# Values estimated by a neural network for possibly hypothetical materials (not calculations)

Calculations on single-layer phosphorene/Sb(01-12) with ML-r2SCAN+rVV10 with HSE06 band edges (remark: this method failed a lab check) yield an electron barrier of 0.5 eV.
With ML-DFT-r2SCAN, we obtain for Al2B28Be (P-1) a shear modulus of 181 GPa.
Calculations on the (1 1 0) surface of AgCs3Gd2Te4 (P-4m2) with ML-r2SCAN+rVV10 yield an ionization potential of 3.0 eV.
Calculations on the (-1 1 1) surface of Mg8Mn2Ni3O13 (P1) with ML-r2SCAN+U yield a surface energy of 1.0 J/m².
With ML-DFT-r2SCAN, we obtain for Fe/Sc site exchange in FeScSi2 (P6_3/mmc) (charge: 0) an energy to exchange two nearby atoms of 3.3 eV.
Calculations on H at an interstitial site (H_i) in AgNa3O2 (Ibam) with ML-DD-RSH-CAM (remark: further charges may be stable) yield a transition level above valence band (0/-1) of 3.1 eV.
With ML-r2SCAN+rVV10 with HSE06 band edges, we obtain for the cubic Ti2C(111)/monoclinic Ba2ZnO3(010) contact (remark: this method failed a lab check) an electron barrier of 2.4 eV.
Calculations on AlNb2Pd9 (P4/mmm) with ML-DFT-r2SCAN yield a plasma frequency of 2.5 eV.
With ML-r2SCAN+rVV10, we obtain for a-AlSiO (atomic ratio Al:Si:O = 15:14:71, density 2.551 g/cm³) (remark: a learned potential made the glass) a formation energy of -2.7 eV/atom.
Calculations on LaMn2Al9Ga (P4/mmm) with ML-DFT-r2SCAN yield a plasma frequency of 2.9 eV.
With ML-DFT-r2SCAN, we obtain for crystalline Ir3Zn on a ZrO2 substrate, with 4.5 O/nm² at the interface (remark: a learned potential made the glass; this method failed a lab check) an effective work function of 5.3 eV.
Calculations on β-AlIn0.25Ga0.75O3/β-AlIn0.5Ga0.5O3 on a (−201) β-Al0.75In0.5Ga0.75O3 substrate with an ML model of a dielectric-dependent hybrid with spin–orbit coupling (remark: this method failed a lab check) yield an electron barrier from the first layer into the second of -0.2 eV.